Machine-learning estimates, not calculations

When one Ge atom in place of a host Ga atom and the B_Ga substitutional defect on neighbouring sites in zinc-blende GaAs (F-43m) is calculated with estimated HSE06, the binding energy in the neutral charge state is -0.03 eV.